# ML estimates for real and hypothetical materials (not calculations)

Q: What does ML-r2SCAN on a learned potential's paths give for Co migration by the interstitial mechanism in MnCoGe [Pnma] (path: the easiest)?
A: The E$_m$ is 0.9 eV.

Task: estimate the ML-r2SCAN on a learned potential's paths result for N migration by the vacancy mechanism in Ti8C2N5 [Immm] (path: the easiest).
Answer: E$_m$ 3.9 eV

Task: estimate the ML-r2SCAN on a learned potential's paths result for lanthanum diffusion via vacancies in tetragonal LaPO$_4$ [I4$_1$/a, no. 88] (ion charge: 3, path: the easiest).
Answer: E$_m$ 3.3 eV

Q: What does ML-r2SCAN on a learned potential's paths give for F migration by the interstitial mechanism in Sr2Mn2OSe2F2 [I4/mmm] (charge: -1, path: the easiest)?
A: The E$_m$ is 0.3 eV.

Task: estimate the ML-r2SCAN+U+rVV10 on a learned potential's paths result for lead diffusion via vacancies in triclinic RbPbTiCl$_6$ [P1, no. 1] (ion charge: 1, path: the easiest).
Answer: E$_m$ 1.1 eV

Q: What does ML-r2SCAN on a learned potential's paths give for oxygen diffusion via vacancies in hexagonal MoO [P$\bar{6}$m2, no. 187] (path: the easiest)?
A: The E$_m$ is 1.6 eV.

Q: What does ML-HSE06 on a learned potential's paths give for Te migration by the vacancy mechanism in SmSb3Te6 [R-3m] (charge: -2, path: the easiest)?
A: The E$_m$ is 1.2 eV.

Q: What does ML-HSE06 on a learned potential's paths give for tin diffusion via vacancies in orthorhombic GaSnSbO$_6$ [Pnc2, no. 30] (ion charge: 3, path: the easiest)?
A: The E$_m$ is 2.6 eV.

Q: What does ML-HSE06 on a learned potential's paths give for Li$_{i}$ migration in triclinic Li$_7$Ag$_{14}$As$_8$RhS$_{29}$ [P$\bar{1}$, no. 2] (ion charge: 2, path: the easiest)?
A: The E$_m$ is 0.4 eV.

Q: What does ML-HSE06 on a learned potential's paths give for La migration by the vacancy mechanism in LaP5 [P21/m] (charge: 3, path: the easiest)?
A: The E$_m$ is 1.5 eV.

Task: estimate the ML-r2SCAN on a learned potential's paths result for potassium diffusion via vacancies in monoclinic KTa$_3$O$_8$ [C2/c, no. 15] (ion charge: 1, path: the easiest).
Answer: E$_m$ 1.5 eV

Q: What does ML-r2SCAN on a learned potential's paths give for Si$_{i}$ migration in tetragonal VSi$_2$MoC$_2$ [I4cm, no. 108] (path: the easiest)?
A: The E$_m$ is 0.5 eV.

Q: What does ML-r2SCAN on a learned potential's paths give for manganese diffusion via vacancies in monoclinic MnNb$_2$S$_6$ [C2/c, no. 15] (ion charge: 2, path: the easiest)?
A: The E$_m$ is 1.1 eV.

Task: estimate the ML-r2SCAN+U on a learned potential's paths result for oxygen diffusion via vacancies in orthorhombic Cr$_4$O$_5$ [Cmcm, no. 63] (ion charge: -2, path: the easiest).
Answer: E$_m$ 1.0 eV

Task: estimate the ML-r2SCAN on a learned potential's paths result for N migration by the vacancy mechanism in Ba5B3N6 [Im-3m] (path: the easiest).
Answer: E$_m$ 1.7 eV

Task: estimate the ML-r2SCAN on a learned potential's paths result for sulfur diffusion via vacancies in rhombohedral KBi(SO$_4$)$_2$ [R32, no. 155] (ion charge: 3, path: the easiest).
Answer: E$_m$ 1.8 eV